Estimates, from a fitted model

# ML-estimated bulk modulus [GPa]
Mo0.8Cr0.2O3 is 42.5
CoOBi2 is 73
Fe4BaP12 is 142
YGaCo is 86
Cr3Mn is 169
Os4P12Yb [Im-3] is 186
Al2CaDy2O7 is 185
CoAl4MnO8 is 211
Sm2Ge2O7 is 139
V0.94H0.06C0.967 is 280
P2N is 45.8
SbSeCl is 25.5
KBr3 [Pnma] is 9.5
P8O15 is 22.0
orthorhombic ZnSr2P2 [Ibam, no. 72] is 52
Hg2HI5 is 11.7